- junction between ZnCdTe (Zn content 62.5%) and InGaSb (In content 18.75%), strained to InP (110): ML-HSE06 with spin–orbit coupling (remark: this method failed a lab check) valence band discontinuity ΔEv (positive if higher in the first layer) -0.78 eV